| crystal | space group | theory | least unscreened plasma energy over polarisations [eV] |
|---|---|---|---|
| CaMn2Ru9 | R-3m, No. 166 | ML-r2SCAN | 2.8 |
| MgSiSn | P-1, No. 2 | ML-r2SCAN | 3.0 |
| AlCoNiY2 | Pmm2, No. 25 | ML-r2SCAN | 2.1 |
| Al2Rh4Zn5 | I-4m2, No. 119 | ML-r2SCAN | 3.4 |